Surrogate-model predictions

Calculations on the hexagonal Os(0001)/rhombohedral ScBO3(10-11) interface with ML-r²SCAN+rVV10 (remark: this method failed a lab check: work of separation) yield an ideal work of separation (W_sep) of 0.9 J/m^2. Calculations on Fm-3m ZrB12(110) on P6/mmm Li3N(10-10) with ML-r²SCAN+rVV10 (remark: this method failed a lab check: work of separation) yield an ideal work of separation (W_sep) of 2.45 J/m^2. With ML-r²SCAN+rVV10, we obtain for Cu(111) on NbC(001) (rock salt structure) (remark: this method has passed no lab check, and failed one on pairs that react) a separation work of 2.39 J/m^2. With ML-r²SCAN+rVV10, we obtain for the rhombohedral LiTaO3(11-20)/trigonal SnSe2(0001) interface an ideal work of separation (W_sep) of 0.32 J/m^2. Calculations on the tetragonal Cr5B3(001)/orthorhombic SrBi2Ta2O9(100) interface with ML-r²SCAN+rVV10 (remark: this method failed a lab check: work of separation) yield an ideal work of separation (W_sep) of 3.88 J/m^2. Calculations on Pnma Ir2Si(001) on P6222 NbSi2(10-11) with ML-r²SCAN+rVV10 yield an ideal work of separation (W_sep) of 4.02 J/m^2. Calculations on the tetragonal CdZnTe2(112) [zincblende (110)]/tetragonal GeO2(110) interface with ML-r²SCAN+rVV10 yield an ideal work of separation (W_sep) of 0.78 J/m^2. Calculations on the hexagonal Ti2AlN(0001)/tetragonal Zr2Ni(110) interface with ML-r²SCAN+rVV10 yield an ideal work of separation (W_sep) of 3.98 J/m^2.